formula; symmetry; functional; Froehlich coupling parameter of the electron polaron
rhombohedral B1 N2 O4 Rb2 Y3; R-3m, No. 166; ML-r2SCAN; 2.25
Cu2MgNiO6; R-3; ML-r2SCAN+U; 0.81
orthorhombic Ca2 F6 Mg1; Pca2_1, No. 29; ML-r2SCAN; 4.5
hexagonal ordered InTe0.5S0.5; P-6m2, No. 187; ML-r2SCAN+rVV10 and r2SCAN; 0.265
monoclinic As1 Ba7 O48 P7 Ra1 V8; P2_1/c, No. 14; ML-r2SCAN; 16.3
trigonal H2 O6 P2 Si1; P-3m1, No. 164; ML-r2SCAN+rVV10 and r2SCAN; 2.02
cubic Ag2 As2 Ca1 Sr1; Pm-3, No. 200; ML-r2SCAN+rVV10 and r2SCAN; 0.265
monoclinic Mg2 Nb1 Pt3 Sb3; Cc, No. 9; ML-r2SCAN; 0.104
monoclinic As1 Bi1 Ge2 S6; C2/c, No. 15; ML-r2SCAN+rVV10 and r2SCAN; 1.17
ScInO3; P63/mmc; ML-r2SCAN; 1.51
orthorhombic B2 Ba1 O9 S1 Si3; Pbcm, No. 57; ML-r2SCAN; 2.76
rhombohedral Ba8 Ra1 Sb6; R-3, No. 148; ML-r2SCAN+rVV10 and r2SCAN; 1.17
tetragonal Au2 Ca1 O4; I4_1/a, No. 88; ML-r2SCAN; 1.88
hexagonal Cd1 Cs6 Te4; P6_3mc, No. 186; ML-r2SCAN+rVV10 and r2SCAN; 1.90
tetragonal Al2 Au1 Li1 Se4; I-42m, No. 121; ML-r2SCAN; 0.49
orthorhombic Br4 Cl18 Os3 S2 Tl5; P2_12_12_1, No. 19; ML-r2SCAN+rVV10 and r2SCAN; 5.7
monoclinic Bi2 O6 Pt1 Zn1; P2_1/c, No. 14; ML-r2SCAN; 1.79
orthorhombic Cu1 Sc1 Se3 Sr1; Cmcm, No. 63; ML-r2SCAN+rVV10 and r2SCAN; 1.51
monoclinic F8 Mn1 Th1; P2_1/m, No. 11; ML-r2SCAN; 9.4
monoclinic Ca1 Mg1 O6 Sr1 Te1; P2_1, No. 4; ML-r2SCAN; 2.24
hexagonal Mo3 S6 Se2 W1; P-6m2, No. 187; ML-r2SCAN+rVV10 and r2SCAN; 0.0144
rhombohedral Ca1 La2 O6 Pd1; R3, No. 146; ML-r2SCAN; 3.8
orthorhombic Ba1 F5 Sb1; Pbcm, No. 57; ML-r2SCAN; 5.0
triclinic Co2 In1 O6; P1, No. 1; ML-r2SCAN+U+rVV10 and r2SCAN+U; 2.47
trigonal O6 Pt1 Sr1 Te1; P312, No. 149; ML-r2SCAN+U; 3.8
triclinic Ge3 Lu2 O13 Sr1 Te1; P-1, No. 2; ML-r2SCAN; 2.32
orthorhombic Ca2 F6 Ni1; Pnnm, No. 58; ML-r2SCAN; 16.4
colquiriite lithium calcium aluminum fluoride; -; ML-r2SCAN; 4.1
Ga12SbP11; Cm; ML-r2SCAN+rVV10 and r2SCAN; 0.129
orthorhombic Co1 Cs1 Cu1 O4 Ra1; P2_12_12_1, No. 19; ML-r2SCAN+U; 8.4
Sc8SbSi7O28; Cm; ML-r2SCAN; 5.7
TlGeSe3; Pbca; ML-r2SCAN+rVV10 and r2SCAN; 1.75